Surrogate-model predictions

CuZn(110) deposited on PbWO₄(001) by estimated r2SCAN+rVV10 (remark: this method failed a lab check: a work of adhesion's change between two substrates) => separation work 0.53 J/m2
tetragonal Hf₃Si₂(110)/hexagonal Sm(0001) interface by estimated r2SCAN+rVV10 => ideal work of separation (W_sep) 3.16 J/m2
hexagonal YB₂(10-11)/orthorhombic HfSi(110) interface by estimated r2SCAN+rVV10 => ideal work of separation (W_sep) 2.67 J/m2
monoclinic PbTi₃O₇(001)/hexagonal CuScO₂(10-10) interface by estimated r2SCAN+rVV10 => ideal work of separation (W_sep) 0.96 J/m2
orthorhombic CaBr₂(010)/tetragonal PdS(100) interface by estimated r2SCAN+rVV10 => ideal work of separation (W_sep) 0.48 J/m2
P6/mmm YCo5(11-21) on P63/mmc Mg(10-10) by estimated r2SCAN+rVV10 => ideal work of separation (W_sep) 2.64 J/m2
tetragonal Mo₅Ge₃(100)/orthorhombic GeAsSe(001) interface by estimated r2SCAN+rVV10 (remark: this method failed a lab check: work of separation) => ideal work of separation (W_sep) 1.26 J/m2
rhombohedral Ti₈C₅(01-12)/cubic Ge(100) interface by estimated r2SCAN+rVV10 (remark: this method failed a lab check: work of separation) => ideal work of separation (W_sep) 2.62 J/m2
TaN(11-20) (P-62m)/cubic BaSnO₃(100) interface by estimated r2SCAN+rVV10 (remark: this method failed a lab check: work of separation) => ideal work of separation (W_sep) 1.7 J/m2
Al₃Sc(111) deposited on CaF₂(110) by estimated r2SCAN+rVV10 (remark: this method failed a lab check: a work of adhesion's change between two substrates) => separation work 0.58 J/m2
tetragonal Sn(100)/monoclinic Ni₃Sn₄(001) interface by estimated r2SCAN+rVV10 => ideal work of separation (W_sep) 1.38 J/m2
tetragonal Mo₃B₂(201)/cubic GeTe(100) interface by estimated r2SCAN+rVV10 (remark: this method failed a lab check: work of separation) => ideal work of separation (W_sep) 2.18 J/m2
cubic SrHg(110)/rhombohedral LaAlO₃(10-14) interface by estimated r2SCAN+rVV10 (remark: this method failed a lab check: work of separation) => ideal work of separation (W_sep) 1.15 J/m2
hexagonal WC(10-10)/rock-salt LiI(110) interface by estimated r2SCAN+rVV10 (remark: this method failed a lab check: work of separation) => ideal work of separation (W_sep) 0.33 J/m2
C40 NbGe₂(0001)/cubic ZrRh₃(111) interface by estimated r2SCAN+rVV10 => ideal work of separation (W_sep) 4.43 J/m2
cubic ZrN(100)/fcc Pd(111) interface by estimated r2SCAN+rVV10 => ideal work of separation (W_sep) 3.48 J/m2